{"compound": "scandium aluminum boride (Sc7Al3B8)", "space_group": "No. 191", "method": "ML-r2SCAN meta-GGA", "C11 [GPa]": 328}
{"compound": "CaScNi2Si4", "space_group": "Amm2", "method": "ML-r2SCAN meta-GGA", "C11 [GPa]": 197}
{"compound": "AgIrIn", "space_group": "P42/mmc", "method": "ML-r2SCAN meta-GGA", "C11 [GPa]": 240}
{"compound": "rubidium yttrium mercury selenide (RbYHgSe3)", "space_group": "No. 63", "method": "ML-r2SCAN+rVV10", "C11 [GPa]": 68}
{"compound": "LaPd5Ge2", "space_group": "Immm", "method": "ML-r2SCAN meta-GGA", "C11 [GPa]": 183}
{"compound": "rubidium calcium protactinium sulfide (Rb2CaPaS4)", "space_group": "No. 10", "method": "ML-r2SCAN+rVV10", "C11 [GPa]": 78}
{"compound": "calcium lanthanum scandium oxide (Ca8La5Sc3O20)", "space_group": "No. 1", "method": "ML-r2SCAN+U", "C11 [GPa]": 210}
{"compound": "ordered In3.75Ga0.25Sn", "space_group": "No. 123", "method": "ML-r2SCAN meta-GGA", "C11 [GPa]": 52}
{"compound": "strontium aluminum nitride (SrAlN3)", "space_group": "No. 12", "method": "ML-r2SCAN meta-GGA", "C11 [GPa]": 147}
{"compound": "La2Pt4Ge3Si", "space_group": "No. 115", "method": "ML-r2SCAN meta-GGA", "C11 [GPa]": 204}
{"compound": "ScNi5", "space_group": "P6/mmm", "method": "ML-r2SCAN meta-GGA", "C11 [GPa]": 280}
{"compound": "silver aluminum germanide (Ag2AlGe)", "space_group": "No. 123", "method": "ML-r2SCAN meta-GGA", "C11 [GPa]": 115}
{"compound": "BSc2In9", "space_group": "No. 123", "method": "ML-r2SCAN meta-GGA", "C11 [GPa]": 90}
{"compound": "Ce3AgBr9", "space_group": "P-3m1", "method": "ML-r2SCAN+rVV10", "C11 [GPa]": 31}
{"compound": "NbZnAgPt5Au4", "space_group": "No. 216", "method": "ML-r2SCAN meta-GGA", "C11 [GPa]": 236}
{"compound": "Hg2IF3", "space_group": "No. 63", "method": "ML-r2SCAN meta-GGA", "C11 [GPa]": 47}
{"compound": "Ca6PdPt2Au", "space_group": "P4mm", "method": "ML-r2SCAN meta-GGA", "C11 [GPa]": 75}
{"compound": "Sr2CeGa2BiO2", "space_group": "No. 2", "method": "ML-r2SCAN meta-GGA", "C11 [GPa]": 93}
{"compound": "CsCu3Ag3Ir6O18", "space_group": "No. 38", "method": "ML-r2SCAN meta-GGA", "C11 [GPa]": 281}
{"compound": "strontium gold titanium sulfide (SrAu2TiS4)", "space_group": "No. 121", "method": "ML-r2SCAN meta-GGA", "C11 [GPa]": 76}
{"compound": "lithium barium aluminum nitride (LiBaAl3N4)", "space_group": "No. 84", "method": "ML-r2SCAN+rVV10", "C11 [GPa]": 244}
{"compound": "ZrSi2S6", "space_group": "No. 15", "method": "ML-r2SCAN+rVV10", "C11 [GPa]": 62}
{"compound": "Fe2YPdO6", "space_group": "P21/c", "method": "ML-r2SCAN meta-GGA", "C11 [GPa]": 272}
{"compound": "Ba2RuPd", "space_group": "P4/mmm", "method": "ML-r2SCAN meta-GGA", "C11 [GPa]": 71}